Neural-network predictions for real and hypothetical materials:

Formula & Functional & Remark & Static dielectric constant \\
\hline
Ti₀.₄₃Y₀.₃Al₀.₂₇O₁.₇₁₅ glass & ML-DFT-r2SCAN & a learned potential made the glass & 19.3 \\